Surrogate-model predictions

According to ML-predicted r²SCAN+rVV10, a Pt(111)/TiTc(100) junction has a separation work of 5.25 J/m². According to ML-predicted r²SCAN+rVV10, P-6m2 TaN(11-20) on Pnnm OsSb2(010) (remark: this method failed a lab check: work of separation) has a separation work of 2.22 J/m². At the ML-predicted r²SCAN+rVV10 level, an AuZn(110)/HgCdTe2(001) [zincblende (100)] junction (remark: this method failed a lab check: work of separation) shows a separation work of 0.68 J/m². According to ML-predicted r²SCAN+rVV10, a Gd2BiO2(101)/ZrB2(10-11) junction has a separation work of 1.6 J/m². According to ML-predicted r²SCAN+rVV10, a PbTe(110)/RbNdO2(10-14) junction has a separation work of 0.52 J/m². According to ML-predicted r²SCAN+rVV10, a Co2MnSi(110)/Mo3Ga(110) junction has a separation work of 4.51 J/m². According to ML-predicted r²SCAN+rVV10, a Ni3Se2(01-12)/SrGa4(112) junction has a separation work of 1.32 J/m². At the ML-predicted r²SCAN+rVV10 level, Pm-3m HfIr3(110) on I4/mcm TiSb2(112) shows a separation work of 4.06 J/m². At the ML-predicted r²SCAN+rVV10 level, a TaTe2(20-1)/La2O2S(0001) junction (remark: this method failed a lab check: work of separation) shows a separation work of 0.43 J/m². At the ML-predicted r²SCAN+rVV10 level, a TiAl(101)/IrF3(0001) junction (remark: this method failed a lab check: work of separation) shows a separation work of 4.26 J/m². According to ML-predicted r²SCAN+rVV10, a HgCdTe2(112) [zincblende (110)]/cubic ZrO2(110) junction has a separation work of 0.54 J/m². At the ML-predicted r²SCAN+rVV10 level, a TiTc(110)/BaF2(111) junction (remark: this method failed a lab check: work of separation) shows a separation work of 0.65 J/m². At the ML-predicted r²SCAN+rVV10 level, a PtSi(100)/TbPO4(100) junction (remark: this method failed a lab check: work of separation) shows a separation work of 1.3 J/m². According to ML-predicted r²SCAN+rVV10, a Cr5B3(112)/SrSn(001) junction has a separation work of 2.21 J/m². At the ML-predicted r²SCAN+rVV10 level, a TlCl(110)/Ag2BaGeS4(110) junction shows a separation work of 0.59 J/m². At the ML-predicted r²SCAN+rVV10 level, a CaUO4(01-12)/BaF2(111) junction shows a separation work of 0.49 J/m². According to ML-predicted r²SCAN+rVV10, a CuS(0001)/CaWO4(112) junction (remark: this method failed a lab check: work of separation) has a separation work of 0.54 J/m². According to ML-predicted r²SCAN+rVV10, an YCu5(0001)/YI3(0001) junction (remark: this method failed a lab check: work of separation) has a separation work of 0.31 J/m². At the ML-predicted r²SCAN+rVV10 level, a Ti2AlC(0001)/BaO(100) junction (remark: this method failed a lab check: work of separation) shows a separation work of 1.36 J/m². At the ML-predicted r²SCAN+rVV10 level, a ScB12(100)/InPO4(011) junction (remark: this method failed a lab check: work of separation) shows a separation work of 1.99 J/m². At the ML-predicted r²SCAN+rVV10 level, an In(101)/LaSF(001) junction (remark: this method failed a lab check: work of separation) shows a separation work of 0.55 J/m². At the ML-predicted r²SCAN+rVV10 level, Fm-3m Na2S(110) on I-43d Th3Sb4(110) shows a separation work of 0.85 J/m². At the ML-predicted r²SCAN+rVV10 level, a GeSe(001)/CaHCl(001) junction shows a separation work of 0.25 J/m². At the ML-predicted r²SCAN+rVV10 level, an YSi(010)/AgInSe2(110) junction (remark: this method failed a lab check: work of separation) shows a separation work of 1.56 J/m². According to ML-predicted r²SCAN+rVV10, a PrMg(110)/Ni2Ge(100) junction has a separation work of 2.72 J/m². According to ML-predicted r²SCAN+rVV10, a ZrNi3(10-10)/Ti3B4(001) junction has a separation work of 4.15 J/m². At the ML-predicted r²SCAN+rVV10 level, a RbO(011)/KCl(110) junction shows a separation work of 0.26 J/m². At the ML-predicted r²SCAN+rVV10 level, a HfGeTe4(010)/Sc2O2S(0001) junction shows a separation work of 0.18 J/m². At the ML-predicted r²SCAN+rVV10 level, a BaSiF6(10-10)/SrZrN2(10-14) junction shows a separation work of 0.51 J/m². At the ML-predicted r²SCAN+rVV10 level, Fd-3m HfMo2(111) on P6/mmm ScB2(10-11) shows a separation work of 4.48 J/m². According to ML-predicted r²SCAN+rVV10, a TiC(100)/LiGa(110) junction has a separation work of 1.43 J/m². At the ML-predicted r²SCAN+rVV10 level, a ZrTe(10-11)/TiRe(100) junction shows a separation work of 3.63 J/m².